| Crystal | Symmetry | Case | Functional | Remark | Result |
|---|---|---|---|---|---|
| TcMnO3 | Pnma, #62 | - | ML-r2SCAN | - | vibrational free energy F_vib at T = 298 K 38 meV atom⁻¹ |
| alpha-hexaboron monoxide | - | point defect H_{i}, in the growth that favours it most | ML-r2SCAN with HSE06 band edges | further charges may be stable | E_f(q = +1, EF = E_VBM) 0.71 eV |
| Cr2Ti | P1, #1 | - | ML-r2SCAN | - | real permittivity ε′ at 633 nm 1.5 |
| NbCeSr2O6 | C2/m, #12 | - | ML-r2SCAN+U | - | pressure derivative of the band gap -44 meV/GPa |
| AuZnTiIn | P4/nmm | - | ML-r2SCAN | - | K 105 GPa |
| V(PO4)Cl | C2/c | - | ML-HSE06 | - | largest atom-resolved magnetic moment 0.80 Bohr magnetons |
| Hf3Ir2Pd3 | P-62m | - | ML-r2SCAN | - | ρλ product along the best axis 13.0 ×10⁻¹⁶ Ω m² |
| AuAgPd | Cmcm, #63 | - | ML-r2SCAN | - | largest principal plasma frequency 6.73 eV |
| Mg7Ca15GeN8 | Cmcm, #63 | - | ML-r2SCAN | - | 12 component of the elastic stiffness tensor in Voigt notation 26 GPa |
| IrRhLa6 | C2/m, #12 | - | ML-r2SCAN+rVV10 | - | imaginary dielectric function ε2(633 nm) 17.3 |
| C5H5MgIN3O | C2/c, #15 | - | ML-r2SCAN+rVV10 | - | electron density-of-states effective mass 7.4 m0 |
| Zr2CoO5 | Cmcm, #63 | - | ML-r2SCAN+U | - | 11 component of the elastic stiffness tensor in Voigt notation 261 GPa |